Machine-learning estimates, not calculations

At the ML-estimated r2SCAN+rVV10 level, the cubic LaMg(110)/D022 NbGa3(001) interface shows a work of interfacial separation of 2.39 J m-2. According to ML-estimated r2SCAN+rVV10, the rock-salt InTe(111)/rhombohedral RbTbSe2(0001) interface (remark: this method failed a lab check: work of separation) has a work of interfacial separation of 0.43 J m-2.